Machine-learning estimates, not calculations

surrogate hybrid DFT (HSE06) run on zinc-blende BAs, nearest-neighbor P_B–Re_B pair (remark: shallow levels aren't counted) finished: E_CBM - E(+3/+2) = 1.74 eV